1. two-layer Mg2Al2Se5: ML-r2SCAN+rVV10 (remark: this method failed a lab check) reversible work of separation per unit interface area 0.239 J/m²